Learned estimates of DFT results for known or invented materials.

* Ca2SeS (space group P-6m2), Ca migration by the interstitial mechanism, charge: 2, path: the easiest: ML-HSE06 on a learned potential's paths migration energy 0.85 eV